# Output of a DFT surrogate for possibly hypothetical materials

Within ML-r²SCAN, MgCuAgIn in F-43m is found to have a reflectance at the dip of 53.4 %.
SrCu8Ag2Pt4 in R3m was studied in ML-r²SCAN, where its reflectance at the dip equals 53.0 %.
Within ML-r²SCAN, Al₂Pd₄HfCe in P6̄m2, No. 187 is found to have a reflectance at the dip of 36.1 %.
Within ML-r²SCAN, AlMoV₄ in P4/mmm, No. 123 is found to have a reflectance at the dip of 53.6 %.
Within ML-r²SCAN, SnPd₅As in P4/mmm, No. 123 is found to have a reflectance at the dip of 50.9 %.
Within ML-r²SCAN, Ca3Ti2N6 in I4/mmm is found to have a reflectance at the dip of 19.5 %.
AlPd₅Pt₆ in Cmmm, No. 65 was studied in ML-r²SCAN, where its reflectance at the dip equals 63.7 %.
AlZn₂LaC in F4̄3m, No. 216 was studied in ML-r²SCAN, where its reflectance at the dip equals 46.9 %.